Output of a DFT surrogate for real and hypothetical materials

ML-DFT-r2SCAN run on Ag₂In₂SnS₆ (C2/m) finished: shear-wave speed cs = 1.90 km/s
ML-DFT-r2SCAN run on Ca3In2O9 (R-3c) finished: shear-wave speed cs = 2.85 km/s
ML-DFT-r2SCAN run on Y₂MnScS₆ (P2₁/c) finished: shear-wave speed cs = 3.13 km/s
ML-DFT-r2SCAN run on Y₃TiSiB₆ (R3̄m) finished: shear-wave speed cs = 5.14 km/s
ML-DFT-r2SCAN run on CaPdSb (Pnma) finished: shear-wave speed cs = 2.29 km/s
ML-r²SCAN+rVV10 run on ordered BaSe₀.₅S₀.₅ (P4/nmm) finished: shear-wave speed cs = 2.26 km/s
ML-r²SCAN+rVV10 run on Ca2SeS (P4/mmm) finished: shear-wave speed cs = 3.54 km/s
ML-DFT-r2SCAN run on Mg₂NbAl₄Bi₇O₂₁ (P1̄) finished: shear-wave speed cs = 2.82 km/s
ML-r²SCAN+rVV10 run on Ca2YAgTe4 (P2/m) finished: shear-wave speed cs = 2.08 km/s
ML-DFT-r2SCAN run on TaNb₆Mg (Pm3̄) finished: shear-wave speed cs = 2.50 km/s
ML-DFT-r2SCAN run on KMg₂V₄Si₈O₂₄ (P2/m) finished: shear-wave speed cs = 3.69 km/s
ML-DFT-r2SCAN run on Sr2Y2Pd (I4/mmm) finished: shear-wave speed cs = 1.87 km/s